Estimates, from a fitted model

Columns: ML-estimated E_g [eV]; ML-estimated Debye temperature θ_D [kelvins]; ML-estimated average volume per atom [Å³]; ML-estimated low-frequency dielectric constant; ML-estimated room-temperature thermal conductivity [W/(m K)]
Ba₀.₁Sr₀.₉Cu₂O₂ | 3.2 285 15.07 13 1.31
SrCd0.95Be0.05GeS4 | 3.2 258 24.3 10 1.05
CeSi₃N₅ | 3.2 687 11.52 12 9.9
Pt₀.₉₇S₁.₉₆O₀.₀₄ | 0.9 247 18.28 17 55
Ba₂LaGaSe₅ | 2.3 209 29.6 15 0.69
La₄InSbS₈.₉₂Se₀.₀₈ | 2.1 263 24.6 21 0.73
RbFe₂BO₅ | 2.1 424 12.62 13 4.20
Ga₂GeSe₃ | 1.8 228 24.6 11 2.83